Ra2CaUO6 (P2_1/c) by ML-DFT (r2SCAN) → integrated intensity of the strongest infrared absorption band 1592 km/mol